Within ML-HSE, monoclinic Cu2BeSiO4 [Pc, no. 7] is found to have an ε_∞ of 3.62.
Within ML-r²SCAN, trigonal La2O2Te [P-3m1, no. 164] is found to have a static k value of 16.6.
Within ML-r²SCAN, Rb4Ge2S6 [C2/m] (at 300 K) is found to have an isotopically pure lattice thermal conductivity of 0.60 W/mK.
glassy Y0.57Si0.19Sc0.14Mg0.1O1.545 was studied in ML-r²SCAN (remark: a learned potential made the glass), where its predicted band gap E_g including band-tail states equals 4.26 eV.
Within ML-HSE, an interstitial hydrogen atom (H_i) in tetragonal GeO2 [I-42d, no. 122] (remark: further charges may be stable) is found to have a (1+/0) CTL above the VBM of 4.68 eV.
Within ML-r2SCAN+rVV10, the GeSe monolayer/CoSi2 (110) interface is found to have a rigid work of separation of 1.85 J/m2.
orthorhombic Th5In4SiSe7 [Immm, no. 71] was studied in ML-GGA-PBEsol, where its modulus of elasticity in shear equals 31.5 GPa.
monoclinic C10H13NO6 [P21, no. 4] was studied in ML-r2SCAN+rVV10, where its effective mass (holes) equals 10.6 m_0.
Within ML-DD-RSH-CAM, fluorine on the oxygen site (F_O) in monoclinic Ba2BiSbO6 (remark: further charges may be stable) is found to have a (1+/0) CTL above the VBM of 3.14 eV.
Yttrium on the strontium site (Y_Sr) in cubic Sr2CoTaO6 [Fm-3m, no. 225] was studied in ML-DD-RSH-CAM (remark: further charges may be stable), where its (1+/0) CTL above the VBM equals 3.66 eV.
glassy Ge0.27Sb0.04Te0.31S0.38 was studied in ML-r2SCAN with HSE06's shift (remark: a learned potential made the glass; this method failed a lab check), where its predicted E_Tauc equals 1.01 eV.
Scandium interstitial migration in hexagonal ScSe [P63/mmc, no. 194] (path: the easiest) was studied in ML-r2SCAN on a learned potential's paths, where its migration barrier E_m equals 1.01 eV.
Within an ML model of a dielectric-dependent hybrid + spin-orbit coupling, β-Al1.25Ga0.75O3/β-Al0.75In0.25GaO3 on β-Al0.5Ga1.5O3(−201) (remark: this method failed a lab check) is found to have a barrier height for electrons going from β-Al1.25Ga0.75O3 to β-Al0.75In0.25GaO3 of -0.55 eV.
Ge vacancy in BaCa3Ge2O7F2 [Pmm2] was studied in ML-r2SCAN with HSE06 band edges (remark: further charges may be stable), where its (1+/0) CTL above the VBM equals 1.83 eV.
Within ML-r²SCAN, monoclinic BaIrSn [C2/m, no. 12] is found to have an enthalpy of formation of -0.58 eV per atom.
Cu11Nb6O26 [P-1] was studied in ML-r2SCAN+U, where its electron effective mass equals 12.3 m_0.
the trigonal BaMg2Sb2 (0001)/tetragonal BaAl2Te4 (100) interface was studied in ML-r2SCAN+rVV10 (remark: this method failed a lab check), where its work per unit area to separate the interface into two free surfaces equals 0.31 J/m2.
CaSnO3/K0.5Ag0.5Ta0.75Sb0.25O3 on GdScO3(001) was studied in an ML model of a dielectric-dependent hybrid + spin-orbit coupling (remark: this method failed a lab check), where its barrier height for electrons going from CaSnO3 to K0.5Ag0.5Ta0.75Sb0.25O3 equals -0.38 eV.
the PdSe2 monolayer/Cu (100) interface was studied in ML-r2SCAN+rVV10, where its rigid work of separation equals 2.01 J/m2.
Within ML-r²SCAN, the (111) surface of Sr2MgPt2Rh10 [Pnna] is found to have a surface energy per unit area of 1.69 J/m2.
the BiOCl monolayer/Bi (01-12) interface was studied in ML-r2SCAN+rVV10, where its rigid work of separation equals 0.24 J/m2.
Within ML-r²SCAN, triclinic Cr7Cu7ClF45 [P-1, no. 2] is found to have an enthalpy of formation of -2.35 eV per atom.
Within ML-RPBE, the (0001) facet of rhombohedral Ca2Au7 [R-3m, no. 166] is found to have a carbon adsorption energy calculated with the RPBE functional of 3.98 eV.
A carbon-site vacancy (V_C) in orthorhombic SnSi13C14 [Pmm2, no. 25] was studied in an ML model of the study of a defect (r2SCAN+rVV10, against HSE06's band edges) (remark: further charges may be stable), where its formation energy of the defect with the Fermi level at mid-gap, under growth conditions that favour it equals 3.00 eV.
Within an ML model of a learned potential, amorphous As11Ge16S4Se69 is found to have a mass density (ρ) of 3.93 g/cc.
Within ML-r²SCAN, TiRh5Al4 [P4/mmm] is found to have a plasma frequency ω_p of 3.93 eV.
Within ML-r²SCAN, trigonal V9InO8 [P-3m1, no. 164] is found to have a predicted VBM–CBM gap of 0.00 eV.
Within ML-r²SCAN, crystalline Al3Ag in contact with a-HfO2, with 4.5 interfacial O atoms per nm² (remark: a learned potential made the glass) is found to have an unrelaxed work of adhesion of 3.18 J/m2.
Within ML-r2SCAN+rVV10 with HSE06 band edges, face-centered cubic Ag (111) on X1-La2SiO5 (10-1), fit 2 (remark: this method failed a lab check) is found to have an n-type Schottky barrier of 2.85 eV.
Within ML-r2SCAN+rVV10, amorphous Si81N10Al9 oxide (remark: a learned potential made the glass) is found to have a formation energy E_f of -2.88 eV per atom.
Within ML-r2SCAN+rVV10 with HSE06 band edges, orthorhombic Ag2SO4 (011)/palmierite-type Sr3V2O8 (01-12), fit 2 is found to have a barrier height for holes going from Ag2SO4 to Sr3V2O8 of 0.83 eV.
ilmenite-type CaSnO3 (10-14)/trigonal BaMg2Sb2 (0001) was studied in ML-r2SCAN+rVV10 with HSE06 band edges, where its barrier height for holes going from CaSnO3 to BaMg2Sb2 equals -3.67 eV.